Machine-learning estimates, not calculations

| Compound | System | Theory | Remark | Charge-state transition level (0/2-) referenced to the VBM [eV] |
|---|---|---|---|---|
| monoclinic HfO$_2$ | $\mathrm{P_{O}}$–$\mathrm{H_{i}}$ complex | estimated HSE06 hybrid DFT | shallow levels aren't counted | 4.54 |